# Approximate values from a learned model for real and hypothetical materials (not simulated directly)

ML-r2SCAN+rVV10 run on KHgF3(100) [Pm-3m]/Al2O3(01-12) [R-3c] interface (remark: this method failed a lab check) finished: ideal work of separation (W_sep) = 1.89 J/m2
ML-r2SCAN+rVV10 with HSE06 band edges run on Os(10-11) [P63/mmc]/TiO2(101) [I41/amd] (remark: this method failed a lab check) finished: n-SBH = 0.28 eV
ML-r2SCAN meta-GGA run on LiMn2Ni (I4/mmm) finished: estimated E_gap = 0.00 eV
ML-r2SCAN meta-GGA run on amorphous B87W8Fe5 (remark: a learned potential made the glass) finished: density (d) = 6.74 g/cm3
ML-r2SCAN+rVV10 run on bilayer of SbTe2 (remark: this method failed a lab check) finished: work of adhesion (Wad) = 0.362 J/m2
ML-r2SCAN+rVV10 run on (021)-oriented orthorhombic FrCuNpTe3 surface (Cmcm, orthorhombic) finished: surface energy per unit area = 0.44 J/m2
ML-RPBE run on Ge2IrRuO6 (I4/m), (001) surface finished: RPBE ΔE_ads(*H) = -0.49 eV
ML-r2SCAN+rVV10 with HSE06 band edges run on PbF2(110) (fluorite structure)/Sn(100) interface finished: n-SBH = 2.25 eV